Surrogate-model predictions

According to ML-estimated r2SCAN+rVV10, lead(001) on top of anatase-type titanium dioxide (101) (remark: this method failed a lab check: a work of adhesion's change between two substrates) has an interface separation energy of 0.44 J/m².
According to ML-estimated r2SCAN+rVV10, the niobium phosphide (001) [I4<sub>1</sub>md]/bismuth vanadate (110) [C2/c] interface (remark: this method failed a lab check: work of separation) has a work of separation per unit area of 2.7 J/m².
According to ML-estimated r2SCAN+rVV10, the Ba<sub>3</sub>SnO(110) [Pm-3m]/potassium nickel trifluoride (100) [Pm-3m] interface (remark: this method failed a lab check: work of separation) has a work of separation per unit area of 0.75 J/m².
At the ML-estimated r2SCAN+rVV10 level, Zr(0001) on SrO(110) (rock salt structure) (remark: this method failed a lab check: a work of adhesion's change between two substrates) shows an interface separation energy of 2.35 J/m².
According to ML-estimated r2SCAN+rVV10, I4/mcm CoSn2(110) on Pnma BaCO3(100) (remark: this method failed a lab check: work of separation) has a work of separation per unit area of 0.53 J/m².
At the ML-estimated r2SCAN+rVV10 level, C2/m Ga4GeO8(001) on Cc Cu2SiS3(010) shows a work of separation per unit area of 0.94 J/m².
According to ML-estimated r2SCAN+rVV10, Fm-3m Pt(111) on Pnma BaCu2Se2(100) (remark: this method failed a lab check: work of separation) has a work of separation per unit area of 2.27 J/m².
According to ML-estimated r2SCAN+rVV10, C2/m CoGe(001) on Pm-3m TlCl(110) (remark: this method failed a lab check: work of separation) has a work of separation per unit area of 1.22 J/m².
At the ML-estimated r2SCAN+rVV10 level, R-3m B6As(01-12) on Fm-3m Be2C(111) shows a work of separation per unit area of 2.03 J/m².
At the ML-estimated r2SCAN+rVV10 level, the molybdenum disilicide (110) [I4/mmm]/Zr<sub>5</sub>Te<sub>4</sub>(100) [I4/m] interface shows a work of separation per unit area of 1.14 J/m².
At the ML-estimated r2SCAN+rVV10 level, gold(111) on top of Sr-terminated strontium molybdate(IV) (001) (remark: this method has passed no lab check, and failed one on pairs that react) shows an interface separation energy of 1.45 J/m².
At the ML-estimated r2SCAN+rVV10 level, the YNi<sub>2</sub>(111) [Fd-3m]/ruthenium diselenide (100) [Pa-3] interface (remark: this method failed a lab check: work of separation) shows a work of separation per unit area of 2.73 J/m².